Surrogate-model predictions for real and hypothetical materials:

When the cubic MgPd(110)/monoclinic Lu2WO6(001) contact is calculated with ML-r2SCAN+rVV10 with HSE06 band edges (remark: this method failed a lab check), the electron barrier is 0.70 eV.